Machine-learning estimates for materials that may not exist (not first-principles results)

| Crystal | Space group | System | Theory | Isotopically pure κph [W/(m K)] |
|---|---|---|---|---|
| CaSeF | Cmce | at 300 K | ML-r2SCAN | 2.25 |
| DyY3Th2S10 | Pnma | at 300 K | ML-r2SCAN | 1.83 |